Estimated by a model fitted to DFT

Cr3Si (110) [Pm-3n] with an AuSn4 (010) [Ccce] overlayer
functional: ML-r2SCAN+rVV10
ideal work of separation: 3.1 J/m^2

TaB (010) [Cmcm] with a NbC (100) [Fm-3m] overlayer
functional: ML-r2SCAN+rVV10
ideal work of separation: 6.2 J/m^2

ZnO (10-10) [P63mc] with a LaAsTe (100) [Pnma] overlayer
functional: ML-r2SCAN+rVV10
ideal work of separation: 1.2 J/m^2

Pd2Ge (11-21) [P-62m] with a TiRu (110) [Pm-3m] overlayer
functional: ML-r2SCAN+rVV10
ideal work of separation: 3.8 J/m^2

BaHCl (001) [P4/nmm] with a BaAg2 (112) [Imma] overlayer
functional: ML-r2SCAN+rVV10
remark: this method failed a lab check: work of separation
ideal work of separation: 0.4 J/m^2

AlGaAs2 (112) [P-4m2] [zincblende (110)] with a V3Sb (110) [Pm-3n] overlayer
functional: ML-r2SCAN+rVV10
remark: this method failed a lab check: work of separation
ideal work of separation: 3.5 J/m^2

BiNbO4 (010) [Pnna] with a RbHoS2 (10-14) [R-3m] overlayer
functional: ML-r2SCAN+rVV10
ideal work of separation: 0.5 J/m^2

BaZnO2 (10-10) [P3121] with a BiVO4 (010) [Pbcn] overlayer
functional: ML-r2SCAN+rVV10
ideal work of separation: 0.9 J/m^2

LiCoO2 (10-14) [R-3m] with a SiGe (110) [F-43m] overlayer
functional: ML-r2SCAN+rVV10
ideal work of separation: 1.4 J/m^2

MgAl2O4 (100) [Fd-3m] with a NaBr (110) [Fm-3m] overlayer
functional: ML-r2SCAN+rVV10
ideal work of separation: 0.9 J/m^2

RbCaF3 (110) [Pm-3m] with a LaTe (100) [Fm-3m] overlayer
functional: ML-r2SCAN+rVV10
remark: this method failed a lab check: work of separation
ideal work of separation: 0.9 J/m^2

Cu (110) [Fm-3m] with a LaNi2 (100) [Fd-3m] overlayer
functional: ML-r2SCAN+rVV10
ideal work of separation: 3.1 J/m^2

R-3m PdCoO2(01-12) on Pnnm NiSb2(010)
functional: ML-r2SCAN+rVV10
ideal work of separation: 1.1 J/m^2

CoB (001) [Pnma] with a Cu3Au (111) [Pm-3m] overlayer
functional: ML-r2SCAN+rVV10
ideal work of separation: 3.3 J/m^2

NdTe (100) [Fm-3m] with a RhSi (110) [P213] overlayer
functional: ML-r2SCAN+rVV10
ideal work of separation: 1.7 J/m^2

CuI (110) [F-43m] with an YB12 (110) [Fm-3m] overlayer
functional: ML-r2SCAN+rVV10
remark: this method failed a lab check: work of separation
ideal work of separation: 1.3 J/m^2

Si3N4 (10-10) [P31c] with a LaCrO3 (001) [Pnma] overlayer
functional: ML-r2SCAN+rVV10
ideal work of separation: 4.3 J/m^2

ScNi2 (111) [Fd-3m] with a ThN (111) [Fm-3m] overlayer
functional: ML-r2SCAN+rVV10
ideal work of separation: 3.9 J/m^2

film of Ir (001) on Sn-terminated SrSnO3 (010)
functional: ML-r2SCAN+rVV10
remark: this method failed a lab check: a work of adhesion's change between two substrates
ideal work of separation: 2.4 J/m^2

CrI3 (0001) [R-3] with a WTe2 (001) [Pmn21] overlayer
functional: ML-r2SCAN+rVV10
remark: this method failed a lab check: work of separation
ideal work of separation: 0.3 J/m^2

Pmmn Cu3Sn(021) on Cmc21 WP2(111)
functional: ML-r2SCAN+rVV10
ideal work of separation: 2.2 J/m^2

ScAlN2 (100) [Pmc21] [wurtzite (11-20)] with a TiRu (100) [Pm-3m] overlayer
functional: ML-r2SCAN+rVV10
remark: this method failed a lab check: work of separation
ideal work of separation: 2.8 J/m^2

P6/mmm SrAg5(0001) on R-3c InF3(11-20)
functional: ML-r2SCAN+rVV10
remark: this method failed a lab check: work of separation
ideal work of separation: 1.8 J/m^2

NbO (100) [Pm-3m] with a NbSe2 (0001) [P63/mmc] overlayer
functional: ML-r2SCAN+rVV10
ideal work of separation: 2.3 J/m^2

film of Bi (0001) on Mo2B (101)
functional: ML-r2SCAN+rVV10
remark: this method has passed no lab check, and failed one on pairs that react
ideal work of separation: 1.9 J/m^2

P3121 IrGe4(10-11) on Pm-3m AuZn(100)
functional: ML-r2SCAN+rVV10
ideal work of separation: 2.1 J/m^2

Cmcm SrSn(010) on P63/mmc Ti2GaC(0001)
functional: ML-r2SCAN+rVV10
ideal work of separation: 1.8 J/m^2

film of AgMg (110) on Pd2Si (10−11)
functional: ML-r2SCAN+rVV10
remark: this method has passed no lab check, and failed one on pairs that react
ideal work of separation: 2.3 J/m^2

Fddd TiGe2(010) on F-43m AlSb(111)A
functional: ML-r2SCAN+rVV10
remark: this method failed a lab check: work of separation
ideal work of separation: 1.3 J/m^2

InSe (0001) [P-6m2] with an AcH2 (111) [Fm-3m] overlayer
functional: ML-r2SCAN+rVV10
remark: this method failed a lab check: work of separation
ideal work of separation: 1.3 J/m^2

NaScO2 (10-14) [R-3m] with an Ag (100) [Fm-3m] overlayer
functional: ML-r2SCAN+rVV10
remark: this method failed a lab check: work of separation
ideal work of separation: 0.6 J/m^2

IrO2 (101) [P42/mnm] with a ZrB12 (111) [Fm-3m] overlayer
functional: ML-r2SCAN+rVV10
ideal work of separation: 4.6 J/m^2